Values estimated by a neural network for real and hypothetical materials:

## SrICl (P21/m)
ML-r²SCAN+rVV10 shifted to the HSE06 gap results
predicted onset above band gap: 0.312 eV

## MoMnY₂ (P4/mmm, tetragonal)
ML-DFT (r2SCAN) results
interband ε2 (3 eV): 13.9

## Hf₂TiBi (P4/mmm, tetragonal)
ML-DFT (r2SCAN) results
least unscreened plasma energy over polarisations: 2.55 eV

## C₃H₆NaO₇V (P1̄, triclinic)
ML-r²SCAN+rVV10 results
bulk over shear modulus: 2.08

## Ca₂Bi₂O₂S₃ (C2/m, monoclinic), at 300 K
ML-r²SCAN+rVV10 results
heat capacity weighted anharmonic linewidth percent of frequency: 4.18

## La2CuRhSi4 (Amm2)
ML-DFT (r2SCAN) results
bulk over shear modulus: 1.79

## Zr₆CuEr (Pm3̄, cubic)
ML-DFT (r2SCAN) results
reflectance (550 nm): 65.1 %

## K₂Li₂HfS₄ (C222, orthorhombic)
ML-r²SCAN+rVV10 shifted to the HSE06 gap results
refractive index at long wavelengths: 1.98

## P63/mmc Co(0001) on I4/mmm Gd2BiO2(101), fit 2
ML-r²SCAN+rVV10 results
contact potential: 1.73 eV

## Mg₂Sc₆Al₁₂Ga (C2/m, monoclinic)
ML-DFT (r2SCAN) results
least unscreened plasma energy over polarisations: 2.92 eV

## Cs₂Zn₅Te₅Se (P2₁/m, monoclinic), at 300 K
ML-DFT (r2SCAN) results
four phonon percent of heat carrying phonons scattering: 14.8

## InGa₃₁O₄₈ (Cc, monoclinic)
ML-r²SCAN shifted to the HSE06 gap results
efficiency of an ideal solar cell 0.5 μm thick by direct absorption: 0.0 %